Surrogate-model predictions for possibly hypothetical materials (not calculations)

ML-r²SCAN+rVV10 predicts that orthorhombic LaInO3(100) with a half-Heusler TmNiSb(110) overlayer has a shortest interatomic distance across the interface of 2.0 Å.
ML-r²SCAN0 gives monoclinic copper platinum sulfide CuPtS4 (space group P2/m, no. 10) a magnetic moment per atom of 0.00 Bohr magnetons per atom.